Learned estimates of DFT results for possibly hypothetical materials (not calculations).

formula	symmetry	system	theory	remark	result
SiAgPt	P-421m	-	ML-DFT (r2SCAN)	-	incompressibility 149 GPa
TiGe2O6	C2/c, #15	Al_{Ti}	ML-r2SCAN with HSE06 band edges	further charges may be stable	transition level ε(0/1−) measured from the VBM 1.7 eV
purple plague (111)–ML gallium telluride interface	-	-	ML-r2SCAN+rVV10 with HSE06 band edges	this method failed a lab check	E_c − E_F at the interface 0.6 eV
LiCuNpS3	P21/c, #14	calculated at 300 K	ML-DFT (r2SCAN)	-	isotopically pure lattice thermal conductivity 2.2 W m-1 K-1
glassy (Al2O3)0.649(Y2O3)0.153(HfO2)0.198	-	-	ML-r2SCAN+rVV10	a learned potential made the glass	dens. 4.4 g/cm^3
DyInGa2Sn4Sb4	C2221, #20	-	ML-DFT (r2SCAN)	-	electron-phonon resistivity at 300 K 49 μΩ·cm
Nb6ZnBe3Tl2	Cmcm, #63	(001) surface	ML-DFT (r2SCAN)	-	r2SCAN-calculated oxygen adsorption energy ΔE_O -1.6 eV
palladium(110)–ML bismuth oxyiodide interface	-	-	ML-r2SCAN+rVV10	-	rigid work of separation 1.1 J/m2